Ni3Pt on amorphous Al2O3 with 2 O/nm² between them | ML-DFT (r2SCAN) (remark: a learned potential made the glass) | unrelaxed work of separation: 1.80 J/m^2
TlSb on amorphous HfO2 | ML-DFT (r2SCAN) (remark: a learned potential made the glass) | unrelaxed work of separation: 0.30 J/m^2
a-Al<sub>2</sub>O<sub>3</sub> with a largely disordered MgTi metal gate, interfacial oxygen 7 nm⁻² | ML-DFT (r2SCAN) (remark: a learned potential made the glass) | unrelaxed work of separation: 2.64 J/m^2
a-ZrO<sub>2</sub> with a crystalline TcW metal gate | ML-DFT (r2SCAN) (remark: a learned potential made the glass) | unrelaxed work of separation: 2.93 J/m^2
a-ZrO<sub>2</sub> with a largely disordered BeRh metal gate | ML-DFT (r2SCAN) (remark: a learned potential made the glass) | unrelaxed work of separation: 3.02 J/m^2
a-HfSiO<sub>4</sub> with an OsTa metal gate | ML-DFT (r2SCAN) (remark: a learned potential made the glass) | unrelaxed work of separation: 2.22 J/m^2
a-ZrO<sub>2</sub> with an Al<sub>3</sub>Pt metal gate, interfacial oxygen 7 nm⁻² | ML-DFT (r2SCAN) (remark: a learned potential made the glass) | unrelaxed work of separation: 3.39 J/m^2
a-Al<sub>2</sub>O<sub>3</sub> with a largely disordered Ca<sub>3</sub>Al metal gate | ML-DFT (r2SCAN) (remark: a learned potential made the glass) | unrelaxed work of separation: 3.28 J/m^2